Learned estimates of DFT results for known or invented materials (not simulated directly)

ML-r²SCAN+rVV10 with HSE06 band edges predicts that the In2O3(01−12) (corundum structure)–Zn(0001) interface has an electron barrier of -0.23 eV.
ML-r²SCAN+rVV10 with HSE06 band edges predicts that a RhTe2 contact to SnSe monolayer (remark: this method failed a lab check) has an electron barrier of 1.31 eV.
ML-DFT-r2SCAN predicts that Hf3Zr4N (space group #221) has a resistivity at 300 K of 63 μΩ cm.
ML-r²SCAN+rVV10 predicts that PdBa2H4 (space group #62) has a bulk modulus of 41.0 GPa.
ML-DFT-r2SCAN gives the (101) facet of AlZn2AgO4 (space group #121) (from the bulk band edges) an ionization potential of 5.88 eV.
ML-DFT-HSE06 predicts that FeAl24B7N32 (space group P1) has a predicted band gap of 2.94 eV.
ML-r²SCAN and r²SCAN+rVV10 gives AsN2H6Br (space group #41) a static dielectric constant of 5.49.
ML-DFT-r2SCAN predicts that Cu4Zn3 (space group Immm) has a formation energy of -0.08 eV per atom.
ML-r²SCAN on a learned potential's paths gives Ta migration by the vacancy mechanism in Ta (space group P42/mnm) (path: the easiest) a migration barrier of 0.87 eV.
ML-DFT-r2SCAN predicts that a-Al0.5Mg0.46Te0.04O1.29 (remark: a learned potential made the glass) has a static dielectric constant of 9.4.
an ML model of a dielectric-dependent hybrid + SOC predicts that the KTaO3/KNb0.75Ta0.25O3 interface on BaTi0.25Ge0.75O3(001) (remark: this method failed a lab check) has an electron barrier from the first layer into the second of -0.61 eV.
ML-HSE06 + SOC gives the ZnTe/In0.1875Ga0.8125As0.1875Sb0.8125 interface on Al0.4375Ga0.5625Sb(001) (remark: this method failed a lab check) a hole barrier from the first layer into the second of -0.65 eV.
ML-r²SCAN+rVV10 with HSE06 band edges gives a Cu(110) contact on NbBO4(100) (remark: this method failed a lab check) an electron barrier of 0.55 eV.
ML-DFT-r2SCAN predicts that ReMg2LiN4 (space group #11) (remark: without LO-TO splitting) has a highest zone-center phonon frequency of 988 cm⁻¹.
ML-DFT-r2SCAN predicts that Pd6HfY (space group #123) has a plasma frequency of 3.98 eV.
ML-DFT-r2SCAN predicts that PtBaF6 (space group #163) (remark: without LO-TO splitting) has a highest zone-center phonon frequency of 616 cm⁻¹.
ML-DFT-r2SCAN predicts that the (11-20) facet of Ti2BiTlO6 (space group #160) has an ionization potential of 5.82 eV.
an ML model of a dielectric-dependent hybrid + SOC gives the La0.5Bi0.5Ga0.75Sc0.25O3/PbZrO3 interface on LaSc0.25In0.75O3(001) (remark: this method failed a lab check) a hole barrier from the first layer into the second of -0.30 eV.
ML-DFT-r2SCAN gives ZnTm2BaO5 (space group #62) a mean lattice thermal conductivity with one isotope of each element at 300 K by the Boltzmann equation in r2SCAN of 4.1 W/(m K).
ML-r²SCAN+rVV10 predicts that C12H20F2GeN2O2 (space group #15) has a formation energy of -0.37 eV per atom.
ML-DFT-r2SCAN predicts that Hg5B2Te8 (space group #5) has a formation energy of -0.06 eV per atom.
ML-r²SCAN+rVV10 gives Cd7Ge15As18 (space group #47) a shear modulus of 28.6 GPa.
ML-DFT-PBEsol predicts that the (01-15) facet of Fe4ZrPa (space group #160) has a work function of 3.81 eV.
ML-r²SCAN+rVV10 predicts that PaEu2K8O8 (space group #41) has a predicted band gap of 0.00 eV.
ML-r²SCAN with HSE06 band edges gives VB2 on Ga2AsSb(110) (remark: this method failed a lab check) an electron barrier of 0.00 eV.
ML-DFT-r2SCAN gives amorphous Ge45Si37Te18 (remark: a learned potential made the glass) a static dielectric constant of 19.2.
ML-DFT-HSE06 predicts that Cs2YbAlC6N6 (space group #225) has a predicted band gap of 3.00 eV.
ML-DFT-r2SCAN predicts that Ni3In2Al8BaGe6 (space group #166) has a shear modulus of 45.3 GPa.
ML-DFT-r2SCAN gives Pd9MnSb2 (space group #75) a plasma energy in r2SCAN of 2.90 eV.
ML-DFT-r2SCAN predicts that Tl3NbO4 (space group P63) has an electronic permittivity of 4.48.
ML-r²SCAN+rVV10 predicts that Ge6H6NO6SrZn (space group #11) has a hole mass of 2.58 m_e.
ML-DFT-r2SCAN predicts that Y5SnTe5 (space group P42/mmc) has a resistivity at 300 K of 34.6 μΩ cm.